Approximate values from a learned model (not first-principles results):

rhombohedral KInCr2O8 (space group R-3, no. 148) | ML-r²SCAN (remark: without LO-TO splitting) | highest optical phonon frequency at Γ 1018 cm⁻¹
triclinic K2Ho2Cd4SnTe9 (space group P-1, no. 2) | ML-r²SCAN+rVV10 (remark: without LO-TO splitting) | highest optical phonon frequency at Γ 168 cm⁻¹
MgCaCd2Se4 (space group I-42m) | ML-HSEsol (remark: without LO-TO splitting) | highest optical phonon frequency at Γ 293 cm⁻¹
MoCo2 (space group Fd-3m) | ML-r²SCAN (remark: without LO-TO splitting) | highest optical phonon frequency at Γ 354 cm⁻¹
monoclinic KCrP2Se4S3 (space group C2, no. 5) | ML-r²SCAN+rVV10 (remark: without LO-TO splitting) | highest optical phonon frequency at Γ 568 cm⁻¹
monoclinic Sr10Si2Ge3O20 (space group Cc, no. 9) | ML-r²SCAN (remark: without LO-TO splitting) | highest optical phonon frequency at Γ 957 cm⁻¹
orthorhombic KCoO2 (space group Pna21, no. 33) | ML-r²SCAN+U (remark: without LO-TO splitting) | highest optical phonon frequency at Γ 727 cm⁻¹
RbNaRe2O8 (space group C2/m) | ML-HSE06 (remark: without LO-TO splitting) | highest optical phonon frequency at Γ 1033 cm⁻¹
triclinic Ba2Bi3SbTe8 (space group P1, no. 1) | ML-r²SCAN+rVV10 (remark: without LO-TO splitting) | highest optical phonon frequency at Γ 155 cm⁻¹
La2Ti3O9 (space group P-3c1) | ML-r²SCAN (remark: without LO-TO splitting) | highest optical phonon frequency at Γ 796 cm⁻¹
Be4As2S (space group P-4m2) | ML-r²SCAN+rVV10 (remark: without LO-TO splitting) | highest optical phonon frequency at Γ 633 cm⁻¹
tetragonal Rh2WO6 (space group P42/mnm, no. 136) | ML-r²SCAN (remark: without LO-TO splitting) | highest optical phonon frequency at Γ 814 cm⁻¹
orthorhombic MnAsSb (space group Pnma, no. 62) | ML-r²SCAN (remark: without LO-TO splitting) | highest optical phonon frequency at Γ 232 cm⁻¹
Bi2ZnTiMoO9 (space group C2) | ML-r²SCAN (remark: without LO-TO splitting) | highest optical phonon frequency at Γ 873 cm⁻¹
Na2BiTaO6 (space group P21/c) | ML-r²SCAN (remark: without LO-TO splitting) | highest optical phonon frequency at Γ 816 cm⁻¹
NbVAs3Au5 (space group P-1) | ML-r²SCAN (remark: without LO-TO splitting) | highest optical phonon frequency at Γ 257 cm⁻¹
orthorhombic Cs2KNa3Sc2Cl12 (space group Imm2, no. 44) | ML-r²SCAN+rVV10 (remark: without LO-TO splitting) | highest optical phonon frequency at Γ 344 cm⁻¹
tetragonal ordered Mg0.75Hg0.25Te (space group I-42m, no. 121) | ML-r²SCAN (remark: without LO-TO splitting) | highest optical phonon frequency at Γ 265 cm⁻¹
orthorhombic RbBeNbO4 (space group Pna21, no. 33) | ML-r²SCAN (remark: without LO-TO splitting) | highest optical phonon frequency at Γ 1002 cm⁻¹
trigonal Na3Ti2Ag3F14 (space group P3121, no. 152) | ML-r²SCAN+U (remark: without LO-TO splitting) | highest optical phonon frequency at Γ 620 cm⁻¹
hexagonal Zr4AlC3 (space group P63/mmc, no. 194) | ML-r²SCAN (remark: without LO-TO splitting) | highest optical phonon frequency at Γ 621 cm⁻¹
LiGaSiO4 (space group R3) | ML-r²SCAN (remark: without LO-TO splitting) | highest optical phonon frequency at Γ 1018 cm⁻¹
tetragonal Zr3Ni4As3P2Pt2 (space group I-42m, no. 121) | ML-r²SCAN (remark: without LO-TO splitting) | highest optical phonon frequency at Γ 366 cm⁻¹
phenakite-type dilithium tetrafluoroberyllate | ML-r²SCAN (remark: without LO-TO splitting) | highest optical phonon frequency at Γ 883 cm⁻¹